Surrogate-model predictions for possibly hypothetical materials

ML-r2SCAN+rVV10 run on W(110) deposited on Na2O(110) (antifluorite structure) (remark: this method failed a lab check) finished: work of separation = 1.71 J/m²
ML-r2SCAN+rVV10 run on Cd(0001) deposited on Sc2Si2O7(111) (thortveitite structure) (remark: this method failed a lab check) finished: work of separation = 0.45 J/m²
ML-r2SCAN+rVV10 run on Cu3Au(111) deposited on LiAlO2(100) (γ-LiAlO2 structure) (remark: this method failed a lab check) finished: work of separation = 0.54 J/m²
ML-r2SCAN+rVV10 run on Ta(110) deposited on VC(001) (rock salt structure) (remark: this method failed a lab check) finished: work of separation = 4.21 J/m²
ML-r2SCAN+rVV10 run on Cd(0001) deposited on Pd-ended PdCoO2(0001) (delafossite structure) (remark: this method failed a lab check) finished: work of separation = 3.27 J/m²
ML-r2SCAN+rVV10 run on Fe(110) deposited on SrHfO3(001) (orthorhombic perovskite structure) (remark: this method failed a lab check) finished: work of separation = 1.78 J/m²
ML-r2SCAN+rVV10 run on Pb(111) deposited on Si2N2O(010) (sinoite structure) (remark: this method failed a lab check) finished: work of separation = 0.93 J/m²
ML-r2SCAN+rVV10 run on Tl(0001) deposited on IrSi(010) (MnP structure) (remark: this method failed a lab check) finished: work of separation = 1.74 J/m²